BaAg<sub>2</sub>SiSe<sub>3</sub>O in #1
functional: ML-r2SCAN and r2SCAN+rVV10
low-frequency dielectric constant: 11.7

Na<sub>2</sub>NiN<sub>4</sub> in #12
functional: ML-HSE
low-frequency dielectric constant: 7.6

Ba<sub>9</sub>Sr<sub>3</sub>Ge<sub>4</sub>Te<sub>4</sub>Se<sub>12</sub> in #11
functional: ML-r2SCAN and r2SCAN+rVV10
low-frequency dielectric constant: 15.0

Rb<sub>3</sub>W<sub>2</sub>Cl<sub>9</sub> in #194
functional: ML-r2SCAN+U+rVV10 and HSE06
low-frequency dielectric constant: 5.90

Ba<sub>5</sub>Ti<sub>2</sub>As<sub>6</sub> in #55
functional: ML-r2SCAN and r2SCAN+rVV10
low-frequency dielectric constant: 19.0

CaAuGaO<sub>4</sub> in #33
functional: ML-r2SCAN0
low-frequency dielectric constant: 8.9

CaLaFeCrO<sub>6</sub> in #7
functional: ML-r2SCAN+U and HSE06
low-frequency dielectric constant: 38.4

C4H7CdN3O6S in P-1
functional: ML-r²SCAN
low-frequency dielectric constant: 4.99